# ML estimates (not first-principles results)

amorphous HfMgSiOx (Hf:Mg:Si = 61:25:14) / ML-r²SCAN with HSE06's shift (remark: a learned potential made the glass; this method failed a lab check) / predicted optical band gap Eg from the Tauc plot 5.7 eV
amorphous SiTaOx (Si:Ta = 53:47) / ML-r²SCAN with HSE06's shift (remark: a learned potential made the glass; this method failed a lab check) / predicted optical band gap Eg from the Tauc plot 5.1 eV
amorphous HfGeTiTaOx (Hf:Ge:Ti:Ta = 35:30:19:16) / ML-r²SCAN with HSE06's shift (remark: a learned potential made the glass; this method failed a lab check) / predicted optical band gap Eg from the Tauc plot 4.5 eV
amorphous AlTiMgOx (Al:Ti:Mg = 71:15:14) / ML-r²SCAN with HSE06's shift (remark: a learned potential made the glass; this method failed a lab check) / predicted optical band gap Eg from the Tauc plot 4.4 eV